Machine-learning estimates, not calculations

crystal & method & remark & ideal work of separation [J m-2] \\
\hline
platinum monogermanide (001) (Pnma) on a PtCoO$_2$(0001) (R$\bar{3}$m) substrate & estimated r2SCAN+rVV10 & - & 4.18 \\
bismuth(0001)/sodium chloride (110) & estimated r2SCAN+rVV10 & this method failed a lab check: a work of adhesion's change between two substrates & 0.25 \\